# Neural-network predictions for known or invented materials (not first-principles results)

AuGeS [C222], (110) surface / ML-DFT (r2SCAN) / work function Φ: 4.9 eV
Sr2MgNbO6(210) [No. 225] / ML-DFT (r2SCAN) / work function Φ: 5.4 eV
Nb3Si [Pm-3m], (111) surface / ML-DFT (r2SCAN) / work function Φ: 4.3 eV
Co4Al [R-3m], (11-20) surface / ML-DFT (r2SCAN) / work function Φ: 4.9 eV